| crystal | symmetry | system | functional | valence band maximum below the vacuum level [eV] |
|---|---|---|---|---|
| barium molybdenum oxide (Ba29MoO32) | No. 65 | (010) facet, from the bulk band edges | ML-DFT-r2SCAN | 3.0 |
| FeSO4·H2O (110) | No. 15 | from the bulk band edges | ML-r²SCAN+U | 6.3 |
| silver yttrium fluoride (AgYF5) | No. 2 | (010) facet, from the bulk band edges | ML-DFT-HSE06 | 9.3 |
| C2H5KN3O3PTe2 (010) | No. 2 | from the bulk band edges | ML-DFT-HSE06 | 5.2 |